Crystal; Theory; Remark; Estimated E_Tauc [eV]
a-Ti–Zr–Nb–Al–O (17.5 at.% Ti, 9.6 at.% Zr, 4 at.% Nb, 2 at.% Al and 67 at.% O); ML-r2SCAN with HSE06's shift; "a learned potential made the glass; this method failed a lab check"; 4.16